Estimated by a model fitted to DFT

Interstitial Na next to interstitial O in polar orthorhombic HfO2 was studied in ML-HSE06, where its charge-neutral pair binding energy equals 3.27 eV. Within surrogate HSE06, substitutional F on the C site with the Cl_Si substitutional defect as its nearest neighbour in 4H-SiC (P63mc) is found to have an association energy for Cl_Si(-1) + F_C(0) → Cl_Si–F_C(-1) of 3.73 eV.